# Values estimated by a neural network (not calculations)

## Ni3TcTl3Mg3N4 (P4/nmm)
ML-DFT-r2SCAN results
intrinsic resistivity at 300 K: 31 uOhm cm

## MnInAlSe4 (I-4), (100) surface
ML-r2SCAN+rVV10 results
IP: 6.1 eV

## AlLiLa (C2/m)
ML-DFT-PBEsol results
K0: 39 GPa

## InZn2AgSr(010) surface (Imm2)
ML-DFT (LDA) results
surface formation energy: 0.9 J m⁻²

## PtCoO2/6H-SiC(000-1) stack
ML-r2SCAN with HSE06 band edges results
remark: this method failed a lab check
φBn: 1.5 eV

## Re6Zr10B6Sb6C11(31-1) surface (C2/m)
ML-DFT-r2SCAN results
surface formation energy: 1.5 J m⁻²

## SrMnNiAgBi2 (P21/m)
ML-DFT-r2SCAN results
intrinsic resistivity at 300 K: 49 uOhm cm

## Zn6Na3Sb5I18 (P-4m2)
ML-r2SCAN+rVV10 results
remark: without LO-TO splitting
highest-frequency Γ mode without LO–TO splitting: 233 1/cm